Rough figures, taken from calculations and perturbed at random.

The approximate HSE prediction for the migration barrier (along [0 0 1]) of vanadium migration by the interstitial mechanism in SiO2 (P3221, α-quartz, charge +2, unpaired electrons: 3) is 0.32 eV.
Modelling Cr hopping between interstitial positions in garnet YAG (Ia-3d, cubic, +3 charge state, unpaired electrons: 3) with approximate r²SCAN, one finds that the migration barrier (in all three dimensions) is 1.6 eV.
Within approximate HSE, the migration barrier (along [0 0 1]) for Zr hopping between interstitial positions in rutile titanium dioxide (P42/mnm, tetragonal, +4 charge state) (remark: In r2SCAN a form with the displaced host atom further from the guest, or the host further rearranged, lies up to 0.5 eV below the lowest compact form) comes to 1.40 eV.
Property: migration barrier (along [0 0 1]); system: Fe hopping between interstitial positions in α-quartz silica (P3221, trigonal, +1 charge state, unpaired electrons: 3); approximate r²SCAN value: 0.31 eV.
For N hopping between interstitial positions in rock-salt magnesium oxide (Fm-3m, cubic, -1 charge state), approximate r²SCAN gives the migration barrier (in all three dimensions) as about 0.7 eV.
We report the approximate r²SCAN migration barrier (in all three dimensions) for vacancy-assisted diffusion of substitutional Ge on Si sites in fluorite-type cobalt disilicide (Fm-3m, cubic) as 1.81 eV.
Approximate r²SCAN predicts the migration barrier (along [0 0 1]) for Cl hopping between interstitial positions in α-quartz germania (P3121, trigonal, -1 charge state) to be about 0.6 eV.
We consider vacancy-assisted diffusion of substitutional N on O sites in wurtzite beryllium oxide (P63mc, hexagonal, -1 charge state) (remark: At the highest saddle the closed shell isn't the lowest electronic state), for which the approximate r²SCAN migration barrier (within the (0 0 1) plane) is about 5.3 eV.
When Mg hopping between interstitial positions in α-quartz germania (P3121, trigonal, +2 charge state) is treated with approximate HSE, the migration barrier (along [0 0 1]) is about 0.5 eV.
System: Fe hopping between interstitial positions in zinc-blende boron nitride (F-43m, cubic, neutral, unpaired electrons: 2); functional: approximate r²SCAN; migration barrier (in all three dimensions): about 1.4 eV.
For reference, the approximate r²SCAN migration barrier (along [0 0 1]) for vacancy-assisted diffusion of substitutional Ta on Zr sites in monoclinic zirconium dioxide (P21/c, monoclinic, -3 charge state) is 3.63 eV.
